ML estimates for real and hypothetical materials.

crystal & space group & method & bare plasma frequency ωpl [eV] \\
\hline
Ti₂PtCu & P4/mmm, #123 & ML-r²SCAN & 4.9 \\
Ce₂TaPt₂Rh₂Au₂ & Imm2, #44 & ML-r²SCAN & 2.4 \\